ML estimates for known or invented materials (not simulated directly):

an ML model of the study of adsorption in HSE06+D4 (starting from r²SCAN's structures) run on Sn2Pb6Se5S5 (I4/m), (110) surface finished: O adsorption energy (HSE06+D4) = 1.89 eV
ML-r²SCAN run on In2Te11Ir6Se10 (Cm) finished: ε∞ (r2SCAN) = 16.4
ML-r²SCAN run on ordered Mg1.5Zn0.5PbSe4O12 (P2/m, No. 10) finished: hole effective mass = 5.9 m₀
ML-r²SCAN run on Hf3Sc on amorphous Al2O3 (remark: a learned potential made the glass; this method failed a lab check) finished: gate electrode EWF = 3.57 eV